Estimates, from a fitted model

compound | ML-estimated C12 [GPa]
PtAu2, 184
Eu3In15V2, 35.9
SeS2 (P41212), 5.4
Au3Sb4S3, 38.4
KCu3, 39.5
Co2HgS3O13, 44.3
Cd3H4SO8, 53
Fe0.97Ni0.03, 133
TiInRu2, 150
STa8, 153
Ca2Tb4Fe2Si5, 45.6
LuVS4, 24.0
TbSI, 16.1
Ta0.22W0.78, 194
Cs2Se, 8.4
Ca3Dy2Si3O12, 75
CaN, 30.0
ZrCo4Sn3Pd3, 123
Gd0.51Er0.49VO4, 48.3